Machine-learning estimates, not calculations

Crystal  Space group  Case  Method  Remark  Result
beta-Si3N4  -  C_Si-In_Si complex  ML-HSE06  -  binding energy at E_F = mid-gap 0.5 eV
zinc-blende CdTe  F-43m  Cl at a site normally held by Te and Sn at a site normally held by Cd side by side  surrogate HSE06  shallow levels aren't counted  location of ε(+3/+1) above the valence band edge 0.28 eV
rutile GeO2  -  Be on Ge's site next to Mg on Ge's site  ML-estimated HSE06  shallow levels aren't counted  CBM-referenced depth of ε(-3/-4) 1.11 eV
Y2O3  Ia-3  interstitial gold diffusion, bixbyite, charge +3  surrogate HSE06  -  migration barrier 1.74 eV
monoclinic ZrO2  -  nearest-neighbour pair of Ag occupying one Zr site and a single K interstitial  ML-HSE06  -  binding energy of the complex formed via Ag_Zr(-3) + K_i(+1) → Ag_Zr–K_i(-2) 1.39 eV
2H-WSe2  P63/mmc  Be substituting for W paired with substitutional Ga on the W sublattice  ML-predicted HSE06  shallow levels aren't counted  ε(0/-1) referenced to the valence band edge 0.32 eV
zinc-blende SiGe  F-43m  Al on the Ge sublattice as a nearest neighbour of As substituting for Si, an ordered alloy  estimated HSE06  -  fixed-charge binding energy for Al_Ge(-1) + As_Si(+1) → Al_Ge–As_Si(0) 0.68 eV
BeO  -  interstitially diffusing N with charge 0, wurtzite  estimated r2SCAN  -  migration energy 1.83 eV
alpha-SnO  -  C_O-F_O complex  ML-estimated HSE06  -  stabilization energy of the pair in C_O(0) + F_O(+1) → C_O–F_O(+1) 0.11 eV
diamond  -  In_C-P_C complex  estimated HSE06  shallow levels aren't counted  transition level above valence band (+2/+1) 0.28 eV
HfZrO4  Pc  F at an interstitial site directly beside one Y atom in place of a host Zr atom, an ordered alloy  ML-estimated HSE06  -  binding energy at E_F = the conduction band's bottom 0.23 eV
hexagonal La2O3  -  interstitial Te atoms carrying total charge 0  estimated r2SCAN  -  diffusion barrier 0.71 eV
bulk hexagonal BN  -  mobile interstitial Be, q = 0  ML-HSE06  -  long-range migration barrier 0.28 eV
quartz (SiO2)  P3221  Lu_Si-Zr_Si pair  surrogate HSE06  shallow levels aren't counted  ε(+1/0) measured down from the conduction band edge 6.76 eV
hexagonal GaN  -  complex of a Cd_Ga substitution and Ga substituting for N  ML-predicted HSE06  shallow levels aren't counted  ε(+3/+1) − E_V 1.44 eV
zinc-blende ZnSe  F-43m  Ge on Zn's site next to La on Zn's site  surrogate HSE06  -  binding energy with the Fermi level at the valence band's top -0.52 eV
bixbyite In2O3  Ia-3  missing oxygen atom beside calcium replacing an indium atom  ML-HSE06  shallow levels aren't counted  position of the +2/+1 level above the VBM 0.07 eV
baddeleyite-type HfO2  -  fluorine interstitial beside niobium substituting for hafnium  estimated HSE06  shallow levels aren't counted  ε(-1/-2) − E_V 4.68 eV
B4 ZnO  -  Zn interstitial beside substitutional Hf on the Zn sublattice  ML-HSE06  -  binding energy (positive if they attract) (Fermi level at the conduction band's bottom) -0.7 eV
α-Ge  -  Mn on Ge's site next to interstitial C  surrogate HSE06  -  binding energy (positive if they attract) (Fermi level at the conduction band's bottom) 1.15 eV
alpha-Al2O3  R-3c  Si_O-Cr_i complex  ML-predicted HSE06  shallow levels aren't counted  +8/+6 ionization level above the VBM 1.13 eV
β-Ga2O3  -  nearest-neighbor pair of Fe at a Ga site and an Al atom occupying a Ga site  surrogate HSE06  shallow levels aren't counted  0/-1 thermodynamic level (from VBM) 3.78 eV
4H-SiC  P63mc  nearest-neighbour pair of Na at a site normally held by C and the N_C substitutional defect  estimated HSE06  shallow levels aren't counted  +3/+2 thermodynamic level (from VBM) 0.32 eV
zinc-blende GaAs  F-43m  complex of the Ni_i defect and Be substituting for Ga at nearest-neighbour separation  surrogate HSE06  shallow levels aren't counted  transition level above valence band (0/-1) 0.55 eV
anatase TiO2  I41/amd  Cu_Ti-Te_O complex  ML-HSE06  -  defect-pair binding energy for Cu_Ti(-3) + Te_O(0) → Cu_Ti–Te_O(-3) 0.86 eV
zinc-blende GaSb  -  Mo(i)(+2)  ML-predicted r2SCAN  -  energy barrier for diffusion (excluding formation) 1.08 eV
rhombohedral LaAlO3  -  Ge_Al substitution beside Ga in place of one Al atom  ML-estimated HSE06  shallow levels aren't counted  transition level above valence band (+2/+1) 0.02 eV
zinc-blende AlAs  F-43m  complex of a vacancy on the Al site and an extra, interstitial Co atom  surrogate HSE06  shallow levels aren't counted  0/-1 ionization level above the VBM 0.69 eV
wurtzite AlN  -  first-neighbour pair formed by the Sn_Al substitutional defect and an empty Al lattice site  estimated HSE06  -  binding energy (positive if they attract) (between neutral defects) 3.72 eV
ZrSiO4  -  +3 state of interstitially diffusing Ti, zircon-type  ML-estimated r2SCAN  -  activation energy for migration 0.55 eV
Si  -  interstitially diffusing Sb [+3], diamond-cubic  surrogate r2SCAN  -  activation energy for migration 1.5 eV
sinoite (Si2N2O)  -  P at a Si site beside Mo substituting for Si  estimated HSE06  shallow levels aren't counted  E_C − ε(-1/-2) 1.19 eV